Surrogate-model predictions for known or invented materials:

Crystal	Space group	Case	Method	Remark	Result
CoIrRh6	#65	-	ML-r2SCAN	-	bulk modulus B0 278 GPa
Cr3C(001)/NbAs(001)	-	-	ML-r²SCAN+rVV10	this method failed a lab check	work of separation (WoS) 5.23 J/m2
amorphous As31Si6S57Te6	-	-	an ML model of a learned potential	-	mass density 2.95 g/cm³
CsClO4	F-43m	-	ML-r2SCAN	without LO-TO splitting	highest Γ-point phonon frequency 1103 cm⁻¹
La2Ru2As2Au	#71	-	ML-r2SCAN	-	ΔEf -0.90 eV atom⁻¹
Ni3CuTaO6	#167	absolute temperature 300 K	ML-r2SCAN	-	lattice thermal conductivity κl in the absence of isotopic disorder 2.32 W m-1 K-1
(10-1)-oriented Ti6MnGa3 surface	#11	-	ML-r2SCAN	-	γ_surf 1.87 J/m2
amorphous In68Sn24Ga5Zn3 oxide	-	-	ML-r2SCAN	a learned potential made the glass	static dielectric constant 15.7
(010)-oriented ErRu4Au surface	#42	-	ML-RPBE	-	Ead of H using RPBE -0.42 eV
BaRaMo2O8	#118	-	ML-r2SCAN	-	estimated band gap 4.75 eV
glassy Ta16.5Si13Y2.2O64.3N4.1	-	-	ML-r2SCAN	a learned potential made the glass	energy of formation (E_form) -2.85 eV atom⁻¹
hexagonal MoTe2(0001)/ZnSiN2(010) junction	-	-	ML-r²SCAN+rVV10 with HSE06 band edges	-	valence band lineup (MoTe2 measured from ZnSiN2) 1.83 eV